Machine-learning estimates, not calculations

Crystal & Method & Remark & Work of separation [J/m²] \\
\hline
Im-3m Nb(110) on P6/mmm ScB2(10-11) & ML-estimated r²SCAN+rVV10 & - & 4.01 \\
film of Au (111) on Tl (10-10) & ML-estimated r²SCAN+rVV10 & - & 1.5 \\
film of Cr$_{3}$Si (100) on DyNiSb (100) & ML-estimated r²SCAN+rVV10 & this method failed a lab check: work of separation & 3.29 \\
Au (111)/WB (110) interface & ML-estimated r²SCAN+rVV10 & this method has passed no lab check, and failed one on pairs that react & 2.45 \\
film of HoMg (110) on Gd$_{2}$BiO$_{2}$ (001) & ML-estimated r²SCAN+rVV10 & - & 2.29 \\
Pt(001) on Ga2O3(11−20) (corundum structure) & ML-estimated r²SCAN+rVV10 & this method failed a lab check: a work of adhesion's change between two substrates & 1.42 \\
I4/mmm TiAl3(112) on Pm-3m FeNi3(110) & ML-estimated r²SCAN+rVV10 & - & 4.51 \\
film of Hf$_{5}$Te$_{4}$ (110) on ε-GaSe (0001) & ML-estimated r²SCAN+rVV10 & this method failed a lab check: work of separation & 0.38 \\
film of SrZn$_{2}$P$_{2}$ (10-11) on CaMg$_{2}$Bi$_{2}$ (0001) & ML-estimated r²SCAN+rVV10 & - & 0.82 \\
film of TaRu (111) on InGaAs$_{2}$ (001) [zincblende (100)] & ML-estimated r²SCAN+rVV10 & this method failed a lab check: work of separation & 2.96 \\
AgMg (110)/KBr (110) interface & ML-estimated r²SCAN+rVV10 & this method failed a lab check: a work of adhesion's change between two substrates & 0.33 \\
film of TiRe (110) on ZrIr$_{3}$ (110) & ML-estimated r²SCAN+rVV10 & - & 5.86 \\
film of InP (110) on LiAlGe (110) & ML-estimated r²SCAN+rVV10 & - & 1.82 \\
film of HfRu (100) on Zr$_{9}$S$_{2}$ (001) & ML-estimated r²SCAN+rVV10 & - & 4.67 \\
film of Pd$_{4}$Se (001) on Ti$_{2}$O$_{3}$ (01-12) & ML-estimated r²SCAN+rVV10 & - & 2.5 \\
film of MoSi$_{2}$ (001) on TaN (11-20) [P-6m2] & ML-estimated r²SCAN+rVV10 & - & 3.27 \\
P63/mmc Mg(10-11) on R-3m Bi2Te2Se(0001) & ML-estimated r²SCAN+rVV10 & this method failed a lab check: work of separation & 0.78 \\
Ni (001)/MoC (10−10) interface & ML-estimated r²SCAN+rVV10 & this method has passed no lab check, and failed one on pairs that react & 4.93 \\
film of Mo$_{3}$Al$_{2}$C (110) on Nb$_{2}$B$_{3}$ (010) & ML-estimated r²SCAN+rVV10 & - & 4.58 \\
film of Hf$_{2}$S (0001) on CdCl$_{2}$ (0001) & ML-estimated r²SCAN+rVV10 & this method failed a lab check: work of separation & 1.68 \\
film of NbIr$_{3}$ (110) on tetragonal BaTiO$_{3}$ (100) & ML-estimated r²SCAN+rVV10 & this method failed a lab check: work of separation & 2.32 \\
film of GaAs (110) on BiInO$_{3}$ (100) & ML-estimated r²SCAN+rVV10 & - & 1.31 \\
film of SrAl$_{4}$O$_{7}$ (100) on AlO$_{2}$H (100) & ML-estimated r²SCAN+rVV10 & - & 0.57 \\
Pm-3m ZrRu(110) on Pm-3m SmRh(100) & ML-estimated r²SCAN+rVV10 & - & 4.12 \\
film of Ta (110) on TeO$_{3}$ (01-12) & ML-estimated r²SCAN+rVV10 & this method failed a lab check: work of separation & 8.51 \\
film of Na$_{3}$AgO$_{2}$ (001) on Ca$_{4}$Bi$_{2}$O (001) & ML-estimated r²SCAN+rVV10 & - & 0.51 \\
film of Fe$_{2}$B (101) on YCu$_{5}$ (10-10) & ML-estimated r²SCAN+rVV10 & - & 3.13 \\
film of LaB$_{6}$ (111) on Ti$_{3}$InN (100) & ML-estimated r²SCAN+rVV10 & - & 2.46 \\
Cmcm ZrSi2(001) on Cmcm ZrSi(010) & ML-estimated r²SCAN+rVV10 & - & 2.55 \\
film of P$_{2}$O$_{5}$ (100) on RbLuS$_{2}$ (10-14) & ML-estimated r²SCAN+rVV10 & - & 0.38 \\
P63/m Nb3Se4(10-10) on P-3m1 Co2AlSi2(0001) & ML-estimated r²SCAN+rVV10 & - & 1.6 \\
film of FeB (110) on Nb (110) & ML-estimated r²SCAN+rVV10 & - & 4.1 \\